Estimates only: a machine-learned model predicted what each named method would give, and no value below is a calculation or measurement. Some random noise has been added.

Entry for Cu3Au(111) in contact with IrO2(110) (rutile type) across an interface containing B impurities at 1.4e15 cm⁻² (remark: this method has passed no lab check, and failed one on pairs that react): ML-estimated r2SCAN+rVV10 separation energy per unit area (after relaxation, impurity kept on the side that minimizes the energy) = about 1.9 J/m².
In the case of α-germanium containing the Hf interstitial attached to a dopant-vacancy complex of composition In3V (remark: all defects neutral), the interstitial trapping energy from ML-estimated HSE06 is 1.77 eV.
ML-estimated HSE06 | N substituting for P paired with N substituting for P in InP | complex binding energy for neutral pair from neutral constituents (> 0 is attractive) | 0.3 eV
As for substitutional Hf paired with an interstitial Ti atom in α-Ge, the binding energy (positive if they attract) (between neutral defects) with ML-estimated HSE06 comes out at 1.42 eV.
Our ML-estimated r²SCAN estimate of the dopant segregation energy (positive if the dopant prefers the semiconductor interior to every interface site) for an interface between LaSi and Ge(100) containing substitutional Mg (remark: an idealized interface) is about -2.1 eV.
